Estimated by a model fitted to DFT

Calculations on a Nb3Pt(111) [Pm-3n]/CuSbS2(001) [Pnma] stack with ML-estimated r2SCAN+rVV10 (remark: this method failed a lab check: work of separation) yield a work of separation of 3.49 J/m2. With ML-estimated r2SCAN+rVV10, we obtain for P4/nmm ZrS(001) on F-43m CdSe(110) (remark: this method failed a lab check: work of separation) a work of separation of 0.48 J/m2. Calculations on a NiSi(001) [Pnma]/CoSn(10-10) [P6/mmm] stack with ML-estimated r2SCAN+rVV10 yield a work of separation of 3.21 J/m2. With ML-estimated r2SCAN+rVV10, we obtain for Fm-3m ZrN(100) on Pca21 ZrO2(100) (remark: this method failed a lab check: work of separation) a work of separation of 1.97 J/m2. With ML-estimated r2SCAN+rVV10, we obtain for an In(101) [I4/mmm]/Ta2Si(211) [I4/mcm] stack a work of separation of 2.43 J/m2. With ML-estimated r2SCAN+rVV10, we obtain for a Mo2C(111) [Pbcn]/Ga2O3(01-12) [R-3c] stack (remark: this method failed a lab check: work of separation) a work of separation of 2.23 J/m2. Calculations on a HfC(100) [Fm-3m]/Ga(111) [Cmce] stack with ML-estimated r2SCAN+rVV10 yield a work of separation of 1.9 J/m2. Calculations on P63/mmc NbSe2(0001) on P6/mmm YGa2(0001) with ML-estimated r2SCAN+rVV10 yield a work of separation of 2.73 J/m2.